Machine-learning estimates, not calculations

ML-predicted HSE06 predicts that the Mg_In-O_In complex in cubic In2O3 has a charge-conserving binding energy for Mg_In(-1) + O_In(+2) → Mg_In–O_In(+1) of 1.23 eV.